ML-HSE06 gives orthorhombic La₃PtBi [Cmcm] an estimated E_g of 0.00 eV.
ML-r2SCAN gives HfRhCr2 [Pnma] an electrical resistivity at 300 K of 96 μΩ·cm.
ML-r2SCAN gives a largely disordered BePt electrode on SiO₂ (remark: a learned potential made the glass) an unrelaxed work of adhesion of 1.51 J/m^2.
ML-HSE06 + spin-orbit coupling gives an In₀.₃₁₂₅Ga₀.₆₈₇₅As₀.₇₅P₀.₂₅/In₀.₂₅Ga₀.₇₅As heterostructure, strained to InP (001) (remark: this method failed a lab check) a ΔE_v (In₀.₃₁₂₅Ga₀.₆₈₇₅As₀.₇₅P₀.₂₅ relative to In₀.₂₅Ga₀.₇₅As) of -0.06 eV.
ML-r2SCAN predicts that hexagonal Ca₂CuBe₂P₃ [P6₃/mmc] has an E_f of -0.91 eV atom⁻¹.
ML-r2SCAN predicts that indium in palladium at 500 K has a free energy of grain boundary segregation of -0.12 eV.
ML-r2SCAN predicts that monoclinic Sr₂DyTaO₆ [P2₁/c] (remark: without LO-TO splitting) has a maximum zone-center phonon frequency (no LO-TO splitting) of 808 1/cm.
ML-rev-vdW-DF2 gives Ca12Ti5Al5Bi5 [Immm] an E_f of -0.44 eV atom⁻¹.